Formula	Method	Remark	Result
F-43m AlP(110)/Pna21 ZnSiN2(010) heterointerface	ML-r2SCAN+rVV10 with HSE06 band edges	-	conduction band step from ZnSiN2 to AlP -1.29 eV
I-42d AgGaSe2(110) on P-3m1 SrMg2As2(0001)	ML-r2SCAN+rVV10 with HSE06 band edges	-	conduction band step from SrMg2As2 to AgGaSe2 -0.82 eV
C2/m MgMoO4(110) on P42/nmc HfO2(100)	ML-r2SCAN+rVV10 with HSE06 band edges	-	conduction band step from HfO2 to MgMoO4 -1.71 eV
P-3m1 BaMg2Bi2(0001) on Fm-3m ZrO2(111)	ML-r2SCAN+rVV10 with HSE06 band edges	-	conduction band step from ZrO2 to BaMg2Bi2 0.14 eV
Pcca BiGaO3(001)/I-42d CuGaSe2(110) heterointerface, coincidence cell 2	ML-r2SCAN+rVV10 with HSE06 band edges	-	conduction band step from CuGaSe2 to BiGaO3 -0.37 eV
Pnnm FeSe2(101) on P-43m Cu3TaTe4(110)	ML-r2SCAN+rVV10 with HSE06 band edges	-	conduction band step from Cu3TaTe4 to FeSe2 0.06 eV
P63/mmc MoTe2(0001)/C2/c NdB3O6(10-1) heterointerface	ML-r2SCAN+rVV10 with HSE06 band edges	4f levels left out	conduction band step from NdB3O6 to MoTe2 -3.46 eV
Cmcm DyCl3(001)/Fd-3m Lu2Ti2O7(110) heterointerface	ML-r2SCAN+rVV10 with HSE06 band edges	4f levels left out	conduction band step from Lu2Ti2O7 to DyCl3 -0.01 eV
P4/nbm BaAl2Te4(100)/I41/a BaAu2O4(112) heterointerface	ML-r2SCAN+rVV10 with HSE06 band edges	-	conduction band step from BaAu2O4 to BaAl2Te4 0.12 eV
Cmcm Ca3VN3(001) on Cmcm SnSe(010), fit 2	ML-r2SCAN+rVV10 with HSE06 band edges	-	conduction band step from SnSe to Ca3VN3 0.91 eV
I4/mmm Na3PaF8(110)/I41/amd CaCrO4(100) heterointerface	ML-r2SCAN+rVV10 with HSE06 band edges	-	conduction band step from CaCrO4 to Na3PaF8 1.39 eV
Fm-3m CaO(100)/I-42d CuBS2(101) heterointerface	ML-r2SCAN+rVV10 with HSE06 band edges	-	conduction band step from CuBS2 to CaO 1.23 eV
Pna21 LiB3O5(100) on C2/c Ba2ZnO3(010)	ML-r2SCAN+rVV10 with HSE06 band edges	-	conduction band step from Ba2ZnO3 to LiB3O5 0.56 eV
F-43m InP(110)/R-3m NaHoS2(10-14) heterointerface	ML-r2SCAN+rVV10 with HSE06 band edges	4f levels left out	conduction band step from NaHoS2 to InP -0.62 eV
P-1 Mg2V2O7(010)/Fd-3m Co3O4(100) heterointerface	ML-r2SCAN+rVV10 with HSE06 band edges	-	conduction band step from Co3O4 to Mg2V2O7 -0.38 eV
R-3 CaPtF6(10-11)/R-3c InBO3(10-14) heterointerface	ML-r2SCAN+rVV10 with HSE06 band edges	-	conduction band step from InBO3 to CaPtF6 -0.57 eV
Fm-3m Cs2SnCl6(110) on Fd-3m Ge(110), fit 2	ML-r2SCAN+rVV10 with HSE06 band edges	-	conduction band step from Ge to Cs2SnCl6 -0.17 eV
P4/nmm LiOH(001)/P3221 SiO2(10-10) heterointerface	ML-r2SCAN+rVV10 with HSE06 band edges	-	conduction band step from SiO2 to LiOH -0.97 eV
C2/c Ta2O5(100) on I41/a HfGeO4(001)	ML-r2SCAN+rVV10 with HSE06 band edges	-	conduction band step from HfGeO4 to Ta2O5 -0.95 eV
I4/mmm SnF4(001)/I-42d SiO2(110) heterointerface	ML-r2SCAN+rVV10 with HSE06 band edges	-	conduction band step from SiO2 to SnF4 -3.48 eV
P3121 BaZnO2(01-12)/I41/a BaMoO4(001) heterointerface	ML-r2SCAN+rVV10 with HSE06 band edges	-	conduction band step from BaMoO4 to BaZnO2 0.21 eV
P42/mbc PdSe(001)/Fm-3m CaS(100) heterointerface, coincidence cell 2	ML-r2SCAN+rVV10 with HSE06 band edges	-	conduction band step from CaS to PdSe -1.62 eV
P-3m1 BaMg2As2(0001) on P-6c2 BaTiSi3O9(0001)	ML-r2SCAN+rVV10 with HSE06 band edges	-	conduction band step from BaTiSi3O9 to BaMg2As2 -0.07 eV
R-3m AgScO2(0001)/Pnma SrCaSn(001) heterointerface	ML-r2SCAN+rVV10 with HSE06 band edges	-	conduction band step from SrCaSn to AgScO2 0.53 eV